Estimates from a network trained on simulations (not calculations):

ZrC(100)–1L-h-BN interface
functional: ML-r²SCAN+rVV10
unrelaxed work of adhesion: 0.36 J/m2

Fe(110)–1L-SnSe interface
functional: ML-r²SCAN+rVV10
unrelaxed work of adhesion: 3.10 J/m2

La2MgZrS6 in P21/c
functional: ML-hybrid DFT (HSE06)
predicted energy band gap: 2.65 eV

amorphous Be2Te3 on Si
functional: ML-r²SCAN with hybrid band edges
remark: a learned potential made the glass; this method failed a lab check
conduction band lineup (insulator measured from the semiconductor): 1.42 eV

CaPtSn in Pnma, Pt–Sn antisite pair, charge: 0
functional: ML-DFT (r2SCAN)
ΔE for site exchange of a nearby atom pair: 1.79 eV

La3Ag in Cmcm, (010) surface plane
functional: ML-DFT (r2SCAN)
E_surf: 0.73 J/m2

F impurity in Mo at T = 500 K
functional: ML-DFT (r2SCAN)
grain boundary segregation free energy: -2.70 eV

Gd3SbO in Pm-3m, (211) surface plane
functional: ML-r²SCAN+rVV10
E_vac − EF: 3.08 eV

Zn2SnO4 in Cmce
functional: ML-r²SCANh
static εr: 14.5

CrB4(101)/t-ZrO2(100), coincidence cell 3
functional: ML-r²SCAN+rVV10
remark: this method failed a lab check
work of separation: 1.54 J/m2

BaCaS2 in R-3m, (10-14) surface plane
functional: ML-r²SCAN+rVV10
ionisation energy: 4.57 eV

Ni2Si(001) on top of LaCuO2(11-20)
functional: ML-r²SCAN+rVV10 with HSE06 band edges
remark: this method failed a lab check
Ec − EF at the interface: 1.42 eV

LaCuOSe in P4/nmm, Zr_La defect
functional: ML-hybrid DFT (HSE06)
remark: further charges may be stable
(0/1-) level relative to the valence band maximum: 1.91 eV

largely disordered Ni3Zr electrode on a-HfO2
functional: ML-DFT (r2SCAN)
remark: a learned potential made the glass; this method failed a lab check
metal gate effective work function: 3.87 eV

CsLiAm2O4 in Cmcm
functional: ML-hybrid DFT (HSE06)
predicted energy band gap: 1.76 eV

interface of β-In0.5Al1.5O3 with β-Al0.25In0.5Ga1.25O3, pseudomorphic on β-Al0.25In0.25Ga1.5O3(−201)
functional: an ML model of a dielectric-dependent hybrid with spin–orbit coupling
remark: this method failed a lab check
conduction band lineup (second layer measured from the first layer): -0.99 eV